Machine-learning estimates for possibly hypothetical materials (not first-principles results).

A (201) slab of tetragonal NiCuAs (P4/nmm, no. 129) was studied in ML-RPBE, where its DFT (RPBE) adsorption energy for H* equals -0.03 eV.

Within ML-r²SCAN, orthorhombic LaGa$_{3}$SnS$_{7}$ (Cmce, no. 64) is found to have a hole effective mass of 1.70 m_0.

amorphous Zr68Sc19Al13 oxynitride with 20% N was studied in ML-r²SCAN (remark: a learned potential made the glass), where its static dielectric constant equals 23.6.

Within ML-r²SCAN, orthorhombic LiY(SeO$_{3}$)$_{2}$ (Pna2$_{1}$, no. 33) is found to have an isotopically pure average lattice thermal conductivity at room temperature (r2SCAN, BTE) of 1.53 W m-1 K-1.

tetragonal CaMn$_{2}$F$_{6}$ (P4/mmm, no. 123) was studied in ML-r²SCAN, where its hole effective mass equals 8.3 m_0.

Within ML-r²SCAN+rVV10, glassy silicon magnesium boron oxynitride (Si$_{0.57}$Mg$_{0.28}$B$_{0.15}$O$_{0.536}$N$_{0.74}$) (remark: a learned potential made the glass) is found to have an elastic modulus of 152 GPa.

Within ML-r²SCAN+rVV10 with HSE06 band edges, RbTmO$_{2}$ (0001) covered by YN (100) (remark: 4f levels left out) is found to have a valence band offset of YN with respect to RbTmO$_{2}$ of -0.65 eV.

Within ML-r²SCAN, orthorhombic NaCa$_{4}$(AlS$_{3}$)$_{3}$ (Ama2, no. 40) is found to have a bulk elastic modulus of 48.3 GPa.

Pb (111)/ScN (001) was studied in ML-r²SCAN+rVV10 with HSE06 band edges, where its n-SBH equals -0.18 eV.

glassy Se$_{0.36}$Ge$_{0.25}$As$_{0.24}$Te$_{0.15}$ was studied in an ML model of a learned potential, where its mass density (ρ) equals 4.55 g/cm3.

Within ML-r²SCAN, a (110) slab of orthorhombic FeCoAl$_{3}$ (Cmmm, no. 65) is found to have a surface energy per unit area of 2.00 J/m².

Within ML-HSE06, the Mg self-interstitial in triclinic K$_{6}$Ba$_{2}$Mg$_{3}$CdBr$_{18}$ (P$\bar{1}$, no. 2) (remark: further charges may be stable) is found to have an ε(+1/0) − E$_{v}$ of 3.48 eV.

A (102) slab of tetragonal Cs$_{4}$Rb$_{5}$Na$_{6}$Sb$_{5}$O$_{20}$ (I$\bar{4}$2m, no. 121) (from the bulk band edges) was studied in ML-r²SCAN, where its ionization energy equals 4.24 eV.

cubic Sc$_{3}$Ir$_{2}$Sn$_{9}$ (F$\bar{4}$3m, no. 216) was studied in ML-r²SCAN, where its ħω_p equals 2.14 eV.

Within an ML model of the study of adsorption in HSE06 (starting from r²SCAN's structures), a (010) slab of orthorhombic MgZnSnFeSbO$_{8}$ (P2$_{1}$2$_{1}$2$_{1}$, no. 19) is found to have a ΔE$_{ads}$(OH) at the HSE06 level of 1.07 eV.

triclinic CaNi$_{3}$O$_{6}$ (P1, no. 1) was studied in ML-HSE06, where its electronic dielectric constant equals 5.93.

A (110) slab of orthorhombic tin niobate (Imm2, no. 44) (from the bulk band edges) was studied in ML-r²SCAN, where its ionization energy equals 6.33 eV.

Within ML-HSE06 + spin-orbit coupling, the InAlP (75% In)/InAlAs (25% In) interface, (110) orientation, at the in-plane lattice constant of In$_{0.25}$Al$_{0.75}$P (remark: this method failed a lab check) is found to have a valence band offset of In$_{0.75}$Al$_{0.25}$P with respect to In$_{0.25}$Al$_{0.75}$As of -0.21 eV.

Within ML-r²SCAN, the Co–P antisite pair in orthorhombic tricobalt phosphide (Pmmm, no. 47) (charge: 0) is found to have a formation energy of a close antisite pair of 1.95 eV.

Within ML-r²SCAN with HSE06 band edges, F-site O in orthorhombic yttrium fluoride (Pnma, no. 62) (remark: further charges may be stable) is found to have an ε(+1/0) − E$_{v}$ of 2.06 eV.

monolayer HfSe2 on ZrSiS was studied in ML-r²SCAN+rVV10, where its W$_{ad}$ (unrelaxed) equals 0.27 J/m².

triclinic FeBeF$_{4}$ (P$\bar{1}$, no. 2) was studied in ML-r²SCAN+U, where its formation energy from the elements equals -3.03 eV per atom.

glassy Te$_{0.58}$S$_{0.25}$Ge$_{0.17}$ was studied in ML-r²SCAN+D3 (remark: a learned potential made the glass), where its formation energy equals -0.03 eV per atom.

Within ML-r²SCAN+rVV10, orthorhombic Ba$_{2}$SrBi$_{9}$Au$_{3}$ (Pmn2$_{1}$, no. 31) is found to have a ħω_p of 2.93 eV.